Estimated by a model fitted to DFT

Compound  Method  Remark  Result
C2/m CuNbO3(110) on P212121 BeO2H2(001)  surrogate r2SCAN+rVV10  -  separation work 1.44 J/m^2
MgCu<sub>2</sub>(111)/scandium trialuminide (100) interface  surrogate r2SCAN+rVV10  -  separation work 3.05 J/m^2
niobium tetratelluride (111)/NbIr(100) interface  surrogate r2SCAN+rVV10  -  separation work 2.66 J/m^2
tantalum trisulfide (10-2)/SrNiF<sub>6</sub>(11-20) interface  surrogate r2SCAN+rVV10  this method failed a lab check: work of separation  separation work 0.48 J/m^2
yttrium phosphate (110)/Ba<sub>3</sub>As<sub>2</sub>O<sub>8</sub>(0001) interface  surrogate r2SCAN+rVV10  -  separation work 0.71 J/m^2
lutetium(10-11)/indium nitride (0001)A interface  surrogate r2SCAN+rVV10  this method failed a lab check: work of separation  separation work 4.02 J/m^2
hafnium dodecaboride (100)/Ti<sub>2</sub>AlC(0001) interface  surrogate r2SCAN+rVV10  -  separation work 5.26 J/m^2
aluminum arsenide (110)/HgCdTe<sub>2</sub>(100) [zincblende (110)] interface  surrogate r2SCAN+rVV10  -  separation work 0.58 J/m^2
P21/m ZrTe3(001) on Fm-3m HfO2(110)  surrogate r2SCAN+rVV10  this method failed a lab check: work of separation  separation work 0.47 J/m^2
Li(110) on Ti5Si3(10−10) (Mn5Si3 structure)  surrogate r2SCAN+rVV10  this method has passed no lab check, and failed one on pairs that react  ideal work of separation (W<sub>sep</sub>) 1.97 J/m^2
LiTl(110)/copper(I) chloride (110) interface  surrogate r2SCAN+rVV10  this method failed a lab check: work of separation  separation work 0.92 J/m^2
trinickel phosphide (110)/LaZn(110) interface  surrogate r2SCAN+rVV10  -  separation work 2.71 J/m^2
hafnium digermanide (010)/tantalum(110) interface  surrogate r2SCAN+rVV10  -  separation work 4.58 J/m^2
titanium monoselenide (10-10)/holmium monosulfide (100) interface  surrogate r2SCAN+rVV10  -  separation work 0.85 J/m^2
KLaO<sub>2</sub>(0001)/CaPtO<sub>3</sub>(010) interface  surrogate r2SCAN+rVV10  -  separation work 0.99 J/m^2
nickel subsulfide (21-31)/calcium chloride (010) interface  surrogate r2SCAN+rVV10  this method failed a lab check: work of separation  separation work 0.45 J/m^2
NbRh<sub>3</sub>(100)/Ba<sub>3</sub>TiS<sub>5</sub>(001) interface  surrogate r2SCAN+rVV10  this method failed a lab check: work of separation  separation work 1.57 J/m^2
rubidium oxide (110)/BeO<sub>2</sub>H<sub>2</sub>(001) interface  surrogate r2SCAN+rVV10  -  separation work 1.33 J/m^2
Aea2 Si2CN4(100) on Fm-3m Tl2PtCl6(100)  surrogate r2SCAN+rVV10  -  separation work 0.38 J/m^2
YZn(110)/lithium(110) interface  surrogate r2SCAN+rVV10  -  separation work 1.52 J/m^2
scandium antimonide (100)/magnesium selenide (100) interface  surrogate r2SCAN+rVV10  this method failed a lab check: work of separation  separation work 0.36 J/m^2
Im-3m Na(111) on Fm-3m Cu(100)  surrogate r2SCAN+rVV10  -  separation work 1.23 J/m^2
P63/mmc Ti2InN(0001) on P-31c Ti3O(10-10)  surrogate r2SCAN+rVV10  -  separation work 3.66 J/m^2
tantalum nitride (10-10) (P-6m2)/Ru<sub>2</sub>B<sub>3</sub>(10-12) interface  surrogate r2SCAN+rVV10  -  separation work 2.35 J/m^2
PtAl(100)/gold(111) interface  surrogate r2SCAN+rVV10  -  separation work 2.52 J/m^2
P63/mmc Ta2AlC(0001) on P6/mmm YSi2(10-11)  surrogate r2SCAN+rVV10  -  separation work 3.97 J/m^2
iridium oxide (101)/molybdenum(110) interface  surrogate r2SCAN+rVV10  -  separation work 4.96 J/m^2
R-3m Ti8C5(01-15) on P-4m2 AlInAs2(100) [zincblende (110)]  surrogate r2SCAN+rVV10  this method failed a lab check: work of separation  separation work 1.89 J/m^2
barium zinc fluoride (010)/t-HfO<sub>2</sub>(100) interface  surrogate r2SCAN+rVV10  -  separation work 0.98 J/m^2
aluminum niobate (001)/AgCu<sub>2</sub>PS<sub>4</sub>(010) interface  surrogate r2SCAN+rVV10  -  separation work 0.33 J/m^2
I4122 CdAs2(100) on P63mc CdS(0001)A  surrogate r2SCAN+rVV10  -  separation work 0.59 J/m^2
body-centered cubic tungsten(100)/lanthanum dihydride (110) interface  surrogate r2SCAN+rVV10  -  separation work 2.32 J/m^2